Compound, Functional, Remark, Result
"silver niobate/Pb0.5Sr0.5HfO3 heterostructure, pseudomorphic on SrTiO3(001)", an ML model of a dielectric-dependent hybrid + SOC, this method failed a lab check, conduction-band offset (Sr0.5Pb0.5HfO3 minus AgNbO3) 1.80 eV
"lanthanum gallate/Pb0.5Sr0.5ZrO3 heterostructure, pseudomorphic on BaTiO3(001)", an ML model of a dielectric-dependent hybrid + SOC, this method failed a lab check, conduction-band offset (Sr0.5Pb0.5ZrO3 minus LaGaO3) -0.49 eV
"calcium stannate/KNb0.25Ta0.75O3 heterostructure, pseudomorphic on KTaO3(001)", an ML model of a dielectric-dependent hybrid + SOC, this method failed a lab check, conduction-band offset (KTa0.75Nb0.25O3 minus CaSnO3) -0.73 eV
"Ca0.5Pb0.5Zr0.75Ti0.25O3/potassium tantalate heterostructure, pseudomorphic on LaAl0.75Lu0.25O3(001)", an ML model of a dielectric-dependent hybrid + SOC, this method failed a lab check, conduction-band offset (KTaO3 minus Ca0.5Pb0.5Zr0.75Ti0.25O3) -0.83 eV
"Y0.5La0.5ScO3/sodium antimonate heterostructure, pseudomorphic on YScO3(001)", an ML model of a dielectric-dependent hybrid + SOC, this method failed a lab check, conduction-band offset (NaSbO3 minus La0.5Y0.5ScO3) -3.87 eV
"Pb0.5Ca0.5HfO3/PbTi0.5Zr0.5O3 heterostructure, pseudomorphic on KTaO3(001)", an ML model of a dielectric-dependent hybrid + SOC, this method failed a lab check, conduction-band offset (PbZr0.5Ti0.5O3 minus Ca0.5Pb0.5HfO3) -1.33 eV
"β-In0.5La0.5ScO3/β-AlGaO3 heterostructure, pseudomorphic on β-Al1.5Ga0.5O3(001)", an ML model of a dielectric-dependent hybrid + SOC, this method failed a lab check, conduction-band offset (β-AlGaO3 minus β-La0.5In0.5ScO3) -0.24 eV
"Pb0.5Ba0.5HfO3/strontium hafnate heterostructure, pseudomorphic on PbSn0.75Ti0.25O3(001)", an ML model of a dielectric-dependent hybrid + SOC, this method failed a lab check, conduction-band offset (SrHfO3 minus Ba0.5Pb0.5HfO3) 1.28 eV
"β-Al0.5In0.25Ga1.25O3/β-In0.25Al0.75GaO3 heterostructure, pseudomorphic on β-Al2O3(010)", an ML model of a dielectric-dependent hybrid + SOC, this method failed a lab check, conduction-band offset (β-Al0.75In0.25GaO3 minus β-Al0.5In0.25Ga1.25O3) 0.31 eV
"Bi0.5Y0.5LuO3/strontium zirconate heterostructure, pseudomorphic on KTaO3(001)", an ML model of a dielectric-dependent hybrid + SOC, this method failed a lab check, conduction-band offset (SrZrO3 minus Y0.5Bi0.5LuO3) 0.15 eV
"sodium antimonate/calcium zirconate heterostructure, pseudomorphic on SrZrO3(001)", an ML model of a dielectric-dependent hybrid + SOC, this method failed a lab check, conduction-band offset (CaZrO3 minus NaSbO3) 3.49 eV
"β-In0.5Al1.5O3/β-Ga1.75In0.25O3 heterostructure, pseudomorphic on β-Al0.25Ga1.75O3(001)", an ML model of a dielectric-dependent hybrid + SOC, this method failed a lab check, conduction-band offset (β-In0.25Ga1.75O3 minus β-Al1.5In0.5O3) -0.95 eV
"Ca0.5Sr0.5TiO3/SrSn0.75Hf0.25O3 heterostructure, pseudomorphic on La0.5Y0.5Ga0.5Sc0.5O3(001)", an ML model of a dielectric-dependent hybrid + SOC, this method failed a lab check, conduction-band offset (SrHf0.25Sn0.75O3 minus Sr0.5Ca0.5TiO3) 1.12 eV
"potassium tantalate/strontium stannate heterostructure, pseudomorphic on BaSnO3(001)", an ML model of a dielectric-dependent hybrid + SOC, this method failed a lab check, conduction-band offset (SrSnO3 minus KTaO3) -0.06 eV
"potassium niobate/strontium hafnate heterostructure, pseudomorphic on PrScO3(001)", an ML model of a dielectric-dependent hybrid + SOC, this method failed a lab check, conduction-band offset (SrHfO3 minus KNbO3) 3.02 eV
"lanthanum indate/LaLu0.25Sc0.75O3 heterostructure, pseudomorphic on PbSnO3(001)", an ML model of a dielectric-dependent hybrid + SOC, this method failed a lab check, conduction-band offset (LaSc0.75Lu0.25O3 minus LaInO3) 1.27 eV
"β-Ga1.5Al0.5O3/β-Ga1.5In0.5O3 heterostructure, pseudomorphic on β-Al0.5Ga1.5O3(010)", an ML model of a dielectric-dependent hybrid + SOC, this method failed a lab check, conduction-band offset (β-In0.5Ga1.5O3 minus β-Al0.5Ga1.5O3) -1.04 eV
"Ca0.5Sr0.5SnO3/calcium titanate heterostructure, pseudomorphic on SrZr0.25Ti0.75O3(001)", an ML model of a dielectric-dependent hybrid + SOC, this method failed a lab check, conduction-band offset (CaTiO3 minus Sr0.5Ca0.5SnO3) -0.16 eV
Sr0.5Ca0.5Zr0.5Ti0.5O3/PbTiO3 on SrTiO3(001), an ML model of a dielectric-dependent hybrid + SOC, this method failed a lab check, conduction-band offset (PbTiO3 minus Sr0.5Ca0.5Zr0.5Ti0.5O3) -0.92 eV
"potassium tantalate/lead metastannate heterostructure, pseudomorphic on SrTiO3(001)", an ML model of a dielectric-dependent hybrid + SOC, this method failed a lab check, conduction-band offset (PbSnO3 minus KTaO3) 0.09 eV
"β-AlGaO3/β-Al0.25In0.25Ga1.5O3 heterostructure, pseudomorphic on β-Al0.75Ga1.25O3(−201)", an ML model of a dielectric-dependent hybrid + SOC, this method failed a lab check, conduction-band offset (β-Al0.25In0.25Ga1.5O3 minus β-AlGaO3) -0.81 eV
β-AlGaO3/β-Al0.25In0.25Ga1.5O3 on β-In0.25Ga1.75O3(010), an ML model of a dielectric-dependent hybrid + SOC, this method failed a lab check, conduction-band offset (β-Al0.25In0.25Ga1.5O3 minus β-AlGaO3) -1.00 eV
"β-Ga1.5Al0.5O3/β-Al1.25In0.5Ga0.25O3 heterostructure, pseudomorphic on β-Ga2O3(001)", an ML model of a dielectric-dependent hybrid + SOC, this method failed a lab check, conduction-band offset (β-Al1.25In0.5Ga0.25O3 minus β-Al0.5Ga1.5O3) 0.07 eV
β-Al0.25In0.25Ga1.5O3/β-Al0.5In0.5GaO3 on β-AlGaO3(−201), an ML model of a dielectric-dependent hybrid + SOC, this method failed a lab check, conduction-band offset (β-Al0.5In0.5GaO3 minus β-Al0.25In0.25Ga1.5O3) -0.05 eV